Rough figures, taken from calculations and perturbed at random

We ran approximate HSE06 on a vacancy on the Al sublattice next to Mg occupying one Al site in α-Al2O3 [R-3c] (remark: Mg_Al–v_Al(+2) can rearrange into a lower defect; the host may rearrange around Mg_Al–v_Al(+2); Mg_Al–v_Al(+1) can rearrange into a lower defect; the host may rearrange around Mg_Al–v_Al(+1); Mg_Al–v_Al can rearrange into a lower defect) and found that its thermodynamic +2/+1 level above the valence band is 1.17 eV. When the Y monovacancy paired with F occupying one O site at nearest-neighbour distance in bixbyite Y2O3 is calculated with approximate HSE06 (remark: the host may rearrange around F_O–v_Y(+1)), the thermodynamic +1/-2 level above the valence band is 1.75 eV. We ran approximate HSE06 on a tungsten vacancy in 2H-WSe2 [P63/mmc] and found that its -2/-3 charge-state transition energy above the VBM is 0.58 eV. We ran approximate HSE06 on Li replacing a Ga atom in beta-Ga2O3 [C2/m] and found that its transition level above valence band (+1/0) is 1.09 eV. When P on In's site next to Zn on In's site in zinc-blende InP [F-43m] is calculated with approximate HSE06, the transition level above valence band (+1/0) is 1.15 eV. We ran approximate HSE06 on a nearest-neighbor pair of W at a Hf site and substitutional Al on the Hf sublattice in HfZrO4 [Pc] (an ordered alloy) and found that its +1/0 charge-state transition energy above the VBM is 3.35 eV. When a V_S vacancy beside fluorine substituting for sulfur in bulk 2H-MoS2 is calculated with approximate HSE06, the transition level for 0/-1 relative to the VBM is 0.38 eV. We ran approximate HSE06 on the 1NN complex of Hf on the Si sublattice with the Sn-on-Si substitution in α-quartz SiO2 [P3221] and found that its location of ε(+1/0) above the valence band edge is 0.12 eV. We ran approximate HSE06 on Al at a site normally held by B and C occupying one N site on neighbouring sites in bulk hexagonal BN and found that its E(0/-1) − E_VBM is 2.82 eV. When a nearest-neighbor pair of Cl on the C site and B replacing a Si atom in 4H-SiC is calculated with approximate HSE06, the position of the +1/0 level above the VBM is 2.44 eV. We ran approximate HSE06 on Cd on Ga's site next to a vacancy of N in wurtzite GaN [P63mc] and found that its ε(+2/0) − E_V is 0.55 eV. When a vacancy of La next to a vacancy of O in hexagonal La2O3 [P-3m1] is calculated with approximate HSE06, the -2/-3 charge-state transition energy above the VBM is 4.81 eV.